Rough figures, taken from calculations and perturbed at random

m-HfO2, Sn_Hf substitutional defect next to one N atom in place of a host O atom by approximate HSE06 -> ε(+1/-1) − E_V 1.75 eV